Machine-learning estimates, not calculations

4H-silicon carbide, Se(C)-Sc(Si) / ML-estimated HSE / association energy ((Sc(Si)-Se(C))⁺¹ from Sc(Si)⁻¹ + Se(C)⁺², positive = bound): 1.48 eV
C (Fd-3m), In on C's site next to Si on C's site / ML-HSE / association energy (neutral pair from neutral constituents, positive = bound): -1.01 eV